# Values estimated by a neural network for possibly hypothetical materials (not first-principles results)

| crystal | symmetry | method | remark | maximum zone-center phonon frequency (no LO-TO splitting) [cm-1] |
|---|---|---|---|---|
| RbLiSnAs2 | No. 12 | ML-r²SCAN+rVV10 | without LO-TO splitting | 355 |
| P2O5 | C2 | ML-r²SCAN+rVV10 | without LO-TO splitting | 1356 |
| Rb6Si2O7 | No. 14 | ML-DFT-r2SCAN | without LO-TO splitting | 971 |
| ZnAlNb4Se8 | No. 216 | ML-DFT-r2SCAN | without LO-TO splitting | 347 |
| LaScBiNO2 | Ima2 | ML-DFT-r2SCAN | without LO-TO splitting | 673 |
| BVO4 | No. 13 | ML-DFT-r2SCAN | without LO-TO splitting | 1254 |
| RbSnF3 | No. 148 | ML-DFT-r2SCAN | without LO-TO splitting | 469 |
| AgPtSbS3 | No. 19 | ML-DFT-r2SCAN | without LO-TO splitting | 384 |
| YNi2Zn3 | No. 107 | ML-DFT-r2SCAN | without LO-TO splitting | 259 |
| Cs6Na6Zr3Se4O8 | No. 87 | ML-DFT-r2SCAN | without LO-TO splitting | 698 |
| Mg11As4Se5 | No. 166 | ML-DFT-r2SCAN | without LO-TO splitting | 338 |
| TaSbO5 | No. 15 | ML-DFT-r2SCAN | without LO-TO splitting | 937 |
| Na3SnPt3O9F | C2/m | ML-DFT-r2SCAN | without LO-TO splitting | 639 |
| Ti4Zn3Ni3NO | No. 111 | ML-DFT-r2SCAN | without LO-TO splitting | 582 |
| KSrTaSe4 | No. 11 | ML-r²SCAN+rVV10 | without LO-TO splitting | 300 |
| Zr2Se3S3 | Pm | ML-r²SCAN+rVV10 | without LO-TO splitting | 514 |
| Zn8Fe2O11 | P2 | ML-r²SCAN+U | without LO-TO splitting | 627 |
| Ba6Bi4P2S17 | No. 7 | ML-r²SCAN+rVV10 | without LO-TO splitting | 554 |
| CaMn5Al7 | No. 44 | ML-DFT-r2SCAN | without LO-TO splitting | 369 |
| LiGd(CO3)2 | No. 2 | ML-DFT-r2SCAN | without LO-TO splitting | 1568 |
| Li3BiNi2O6 | No. 70 | ML-r²SCAN+U | without LO-TO splitting | 582 |
| Ca2MnSn2O8 | No. 12 | ML-r²SCAN+U | without LO-TO splitting | 656 |
| Na2SnCl6 | Pbam | ML-DFT-r2SCAN | without LO-TO splitting | 320 |
| SrGd2O4 | No. 227 | ML-DFT-r2SCAN | without LO-TO splitting | 540 |
| Mg2As2O7 | No. 12 | ML-r²SCANh | without LO-TO splitting | 1016 |
| CuScGe | No. 139 | ML-DFT-r2SCAN | without LO-TO splitting | 260 |
| SrPbGaTaO6 | No. 146 | ML-r²SCANh | without LO-TO splitting | 851 |
| Pb2MnBr6 | No. 12 | ML-r²SCAN+U+rVV10 | without LO-TO splitting | 185 |
| Ce2ThCo2S8 | No. 6 | ML-DFT-r2SCAN | without LO-TO splitting | 366 |
| Ba4Ti3O10 | No. 139 | ML-r²SCAN+rVV10 | without LO-TO splitting | 656 |
| CaFeSbO5 | No. 4 | ML-r²SCAN+U | without LO-TO splitting | 789 |
| Lu2Pa2V2NiO14 | Pma2 | ML-r²SCAN+U | without LO-TO splitting | 870 |